Estimates from a network trained on simulations (not calculations)

Np2BeRb2S6 (C2/m) was studied in ML-r2SCAN+rVV10, where its volumetric mass density equals 4.59 g/cm3.
Cu2O3 (Fdd2) (300 K) was studied in ML-r2SCAN meta-GGA, where its κ_lat (grain size 100 nm) equals 13.7 W/(m K).
Cd6ZrO8 (Imm2) was studied in ML-r2SCAN shifted to the HSE06 gap, where its ideal solar cell efficiency for a 0.5 μm thick absorber with direct absorption only equals 14.8 %.
ZnCuPd2Hf4 (R-3m) was studied in ML-r2SCAN meta-GGA, where its ε_2 at 3 eV excluding the intraband (Drude) term equals 8.2.
ZnBi4S7 (C2/m) was studied in ML-r2SCAN and PBEsol+U, where its ionic contribution to the dielectric constant equals 79.
Within ML-r2SCAN meta-GGA, Ir2Sn3S3 (R-3) is found to have a predicted volume deformation potential of the minimum direct band gap of -1.71 eV.
AgNiSbSe3 (P-1) was studied in ML-r2SCAN shifted to the HSE06 gap, where its n(0) equals 3.67.
SnHf4B2Te (P-6m2) was studied in ML-r2SCAN meta-GGA (remark: probably metallic, and in good metals electrons carry most of the heat), where its κ_min equals 0.83 W/(m K).